Machine-learning estimates for possibly hypothetical materials (not calculations):

ML-r2SCAN+rVV10 run on a-B0.5Si0.42Al0.08O1.71 (remark: a learned potential made the glass) finished: formation energy per atom = -2.77 eV atom⁻¹
ML-r2SCAN+rVV10 run on Cu2ZnSnS4(001) with a PdS2(001) overlayer (remark: this method failed a lab check) finished: work of separation = 0.66 J/m^2
ML-r2SCAN+U run on Mn2Ti2O7 [Fdd2] finished: modulus of rigidity (G) = 70 GPa
ML-PBEsol run on Hf7SnO16 [I-4m2] finished: ΔE_f = -3.29 eV atom⁻¹